Values estimated by a neural network for materials that may not exist (not first-principles results).

crystal  space group  case  functional  remark  result
orthorhombic Ag2SiTe3  Imm2  neutral tellurium vacancy defect (VTe), Te-rich  ML-r2SCAN+rVV10  -  E_form 1.22 eV
glassy Se24Ta31Ti45  -  -  ML-r2SCAN+rVV10  a learned potential made the glass  density 8.76 g/cm^3
(110) orthorhombic BiGd3O7 surface  Cmcm  from the bulk band edges  ML-DFT-HSE06  -  E_vac − E_VBM 6.65 eV
(01-11) trigonal CHo2N2O2 surface  P-3m1  from the bulk band edges  ML-DFT-HSE06  4f levels left out  E_vac − E_VBM 6.53 eV
Y2O3  C2/m  N on O's site  ML-r2SCAN with HSE06 band edges  further charges may be stable  transition level ε(0/-) measured from the VBM 2.02 eV
Fe2Te3  R-3  -  ML-DFT-PBEsol  -  modulus of rigidity (G) 37.6 GPa
tetragonal ordered ZnTe0.5Se0.5  I-42d  chromium atom occupying a zinc lattice site (CrZn)  ML-r2SCAN+rVV10 with HSE06 band edges  further charges may be stable  transition level ε(+/0) measured from the VBM 0.41 eV
cubic SrS(100) with an orthorhombic Bi2TeO6(111) overlayer  -  -  ML-r2SCAN+rVV10  this method failed a lab check  interfacial work of separation 1.02 J m⁻²